Predictions of a model fitted to DFT for materials that may not exist (not simulated directly)

crystal  space group  system  functional  work function [eV]
(101) monoclinic U3RhC4 surface  C2/m  -  ML-r2SCAN  2.85
Sc2RhCa  P-4m2  (112) surface  ML-r2SCAN  3.02